Calculated results with some random noise added

approximate HSE06 predicts that Sr on Hf's site next to Ta on Hf's site in HfZrO4 [Pc] (an ordered alloy) has an E_bind for neutral defects (energy cost of separating the pair) of 4.32 eV. approximate r2SCAN gives Cu migration by the interstitial mechanism in LaAlO3 [R-3c] (rhombohedral, charge +1) a migration barrier for 3D percolation of 0.78 eV. approximate HSE06 gives the hydrogen-selenium pair (H_i–Se_S) in molybdenite (molybdenum disulfide) [P63/mmc] an E_bind for Se_S^× + H_i^• → (Se_S–H_i)^• (energy cost of separating the pair) of -0.06 eV. approximate HSE06 gives Cu on Zn's site next to Ga on Zn's site in wurtzite ZnO [P63mc] an E_bind for neutral defects (energy cost of separating the pair) of 0.39 eV. approximate HSE06 gives the oxygen-niobium pair (O_i–Nb_Hf) in baddeleyite-type hafnium oxide (remark: the host may rearrange around Nb_Hf–O_i(-3)) an E_bind for Nb_Hf′ + O_i′′ → (Nb_Hf–O_i)′′′ (energy cost of separating the pair) of 0.45 eV. approximate HSE06 gives the vacancy-tellurium pair (V_Al–Te_As) in B3 aluminum arsenide (remark: v_Al can rearrange into a lower defect) an E_bind for Te_As^• + V_Al′ → (Te_As–V_Al)^× (energy cost of separating the pair) of 0.99 eV. approximate r2SCAN predicts that silicon interstitial migration in boron nitride [F-43m] (zinc-blende, q = 0) (remark: At the highest saddle the closed shell isn't the lowest electronic state) has a migration barrier for 3D percolation of 6.37 eV. approximate HSE06 predicts that the hydrogen-vacancy pair (H_i–V_Ti) in antiferrodistortive strontium titanate (remark: sensitive to the host's soft mode; the perfect host can distort, which the reference lacks; the host may rearrange around v_Ti–H_i(+1); the host may rearrange around v_Ti(0); v_Ti can rearrange into a lower defect) has an E_bind for V_Ti^× + H_i^• → (V_Ti–H_i)^• (energy cost of separating the pair) of 0.92 eV. approximate r2SCAN gives potassium interstitial migration in germanium dioxide [P3121] (α-quartz, q = +1) a migration barrier along [0 0 1] of 0.09 eV. approximate HSE06 gives the magnesium-magnesium pair (Mg_Zr–Mg_Zr) in monoclinic zirconia (remark: the host may rearrange around Mg_Zr–Mg_Zr(0)) an E_bind for neutral defects (energy cost of separating the pair) of 0.9 eV. approximate HSE06 predicts that Cl on O's site next to Hf on Ga's site in beta-Ga2O3 [C2/m] has an E_bind for Cl_O^• + Hf_Ga^• → (Cl_O–Hf_Ga)^•• (energy cost of separating the pair) of -1.03 eV. approximate HSE06 predicts that the magnesium-fluorine pair (Mg_Si–F_C) in 4H-silicon carbide has an E_bind for Fermi level at the conduction band minimum (energy cost of separating the pair) of 2.68 eV. approximate HSE06 predicts that Y on Ca's site next to interstitial H in CaF2 [Fm-3m] has an E_bind for neutral defects (energy cost of separating the pair) of 3.81 eV. approximate HSE06 gives In on Ga's site next to interstitial Li in zinc-blende GaAs [F-43m] an E_bind for neutral defects (energy cost of separating the pair) of -0.04 eV. approximate HSE06 gives Si on Y's site next to a vacancy of O in cubic Y2O3 [Ia-3] an E_bind for Si_Y′ + V_O^× → (Si_Y–V_O)′ (energy cost of separating the pair) of 1.48 eV. approximate HSE06 predicts that O on N's site next to a vacancy of N in wurtzite GaN [P63mc] has a transition level ε(+1/0) measured from the VBM of 2.52 eV. approximate HSE06 gives the hydrogen-lanthanum pair (H_i–La_Zr) in zircon-type ZrSiO4 an E_bind for La_Zr′ + H_i^• → (La_Zr–H_i)^× (energy cost of separating the pair) of 0.45 eV. approximate HSE06 predicts that the chlorine-bismuth pair (Cl_i–Bi_Si) in diamond cubic silicon [Fd-3m] (remark: Bi_Si–Cl_i(+2) is lower with its parts further apart) has an E_bind for Fermi level at the valence band maximum (energy cost of separating the pair) of -0.52 eV. approximate HSE06 predicts that the oxygen-carbon pair (O_N–C_N) in disilicon dinitride oxide [Cmc21] (remark: C_N–O_N(0) has rearranged away from the named sites) has an E_bind for C_N′ + O_N^• → (C_N–O_N)^× (energy cost of separating the pair) of 1.37 eV.